Estimates for ideal, clean interfaces

Ir3Si4(100) grown on ScRh3(110); ML-estimated r2SCAN+rVV10; work of separation: 4.99 J/m²
NbSe2(0001) grown on InAs(110); ML-estimated r2SCAN+rVV10 (remark: this method failed a lab check: work of separation); work of separation: 0.38 J/m²